ML-r²SCAN gives Lu4Bi2O9 (space group No. 41) a net magnetization of 0.000 μB per atom.
ML-r²SCAN gives Ni10SnP3 (space group No. 164) an imaginary permittivity ε″ at 633 nm of 18.1.
ML-r²SCAN predicts that TaFeIrAl (space group F-43m) has a real part ε1 of the complex permittivity for 633 nm light of 12.4.
ML-r²SCAN predicts that BaGdV8Rh3O22 (space group Pnnm) has a FM stabilisation energy against the most favourable competing order of -2 meV per magnetic atom.